Calculated results with some random noise added

## hafnium oxide (HfO2) (Pca21), defect pair of N at the O position and Sc at the Hf position
approximate HSE06 results
remark: the host may rearrange around N_O–Sc_Hf(+4); N_O–Sc_Hf(+4) may not be converged; the host may rearrange around N_O(+7); N_O(+7) may not be converged; the host may rearrange around Sc_Hf(+1)
complex binding energy for Fermi level at the host's own trapped hole's level (> 0 is attractive): 0.56 eV